ML-r2SCAN meta-GGA predicts that La2H4Se (R-3m, rhombohedral) has an estimated electronic band gap of 2.50 eV.

ML-r2SCAN meta-GGA predicts that Zn2Rh5SnSi2 (P4/mbm) has an estimated electronic band gap of 0.00 eV.

ML-r2SCAN+rVV10 predicts that AgBi2O6P (Cm, monoclinic) has an estimated electronic band gap of 2.14 eV.

ML-r2SCAN meta-GGA predicts that Os3Si4P3 (Im-3m, cubic) has an estimated electronic band gap of 0.18 eV.

ML-r2SCAN meta-GGA gives ScNbN (P4/mmm) an estimated electronic band gap of 0.00 eV.

ML-r2SCAN meta-GGA predicts that NbHf5S8 (Pm, monoclinic) has an estimated electronic band gap of 0.00 eV.

ML-r2SCAN meta-GGA predicts that Ir2CuIn6O15 (P21, monoclinic) has an estimated electronic band gap of 0.14 eV.

ML-r2SCAN meta-GGA predicts that Ti2MoP6WN2 (Cm) has an estimated electronic band gap of 0.00 eV.

ML-r2SCAN meta-GGA gives TmTh3P2O3N (Imm2) (remark: 4f levels left out) an estimated electronic band gap of 0.93 eV.

ML-r2SCAN meta-GGA gives Li3NiFeSc3O8 (C222) an estimated electronic band gap of 0.89 eV.

ML-r2SCAN meta-GGA gives Ni6Fe4In5Ba30 (Immm, orthorhombic) an estimated electronic band gap of 0.00 eV.

ML-r2SCAN meta-GGA predicts that Co4In6Sc21Zr (P4/mmm, tetragonal) has an estimated electronic band gap of 0.00 eV.

ML-r2SCAN meta-GGA predicts that Sn4In21Ba3O37 (P-6m2, hexagonal) has an estimated electronic band gap of 0.00 eV.

ML-r2SCAN meta-GGA gives W7Mn3Ti14O48 (P-1, triclinic) an estimated electronic band gap of 0.07 eV.

ML-r2SCAN meta-GGA predicts that ScMn3Mg2 (P4/mmm, tetragonal) has an estimated electronic band gap of 0.00 eV.

ML-r2SCAN+U predicts that LaFeGeO5 (C2/c) has an estimated electronic band gap of 2.70 eV.

ML-r2SCAN meta-GGA gives Ta2Co3Te8 (Pbam, orthorhombic) an estimated electronic band gap of 0.00 eV.

ML-r2SCAN meta-GGA gives AuNbV (P4/nmm, tetragonal) an estimated electronic band gap of 0.00 eV.

ML-r2SCAN+U predicts that TaSnCrO6 (P-31c, trigonal) has an estimated electronic band gap of 2.66 eV.

ML-r2SCAN+rVV10 gives Al2PBr3 (I-42d, tetragonal) an estimated electronic band gap of 3.23 eV.

ML-r2SCAN0 gives Sr(IO3)2·Cu2O (P21/c, monoclinic) an estimated electronic band gap of 4.29 eV.

ML-r2SCAN meta-GGA predicts that Gd2NiPt (Pmc21) has an estimated electronic band gap of 0.00 eV.

ML-r2SCAN meta-GGA predicts that Y2ThRu3 (P-3m1) has an estimated electronic band gap of 0.00 eV.

ML-r2SCAN+rVV10 predicts that PdCu2Bi (Fm-3m) has an estimated electronic band gap of 0.00 eV.